crystal	space group	functional	energy of the lowest plasmon mode [eV]
Ba4Mg5Cu12Pb5	Immm	ML-r²SCAN	11
YPd4Si	Cmmm, no. 65	ML-r²SCAN	13
ZnFeGa3	Pm-3m, no. 221	ML-r²SCAN	15
La6Cu5Au	Cmmm	ML-r²SCAN	11
Nb2Sn2C	R-3m, no. 166	ML-r²SCAN	17
Ba8MgIr2	C2/m, no. 12	ML-r²SCAN	7
Sr5La4Mg6Ni2Au3	P-3m1	ML-r²SCAN	10
La2Ir5MgC2	P4/mbm, no. 127	ML-r²SCAN	14
Sr2GaAl7	P-4m2, no. 115	ML-r²SCAN	13
In2IrPt	P4/mmm	ML-r²SCAN	14
Ac2Zn3Ga	Fmmm, no. 69	ML-r²SCAN	12
Se2Au2SnP	P-6m2, no. 187	ML-r²SCAN	15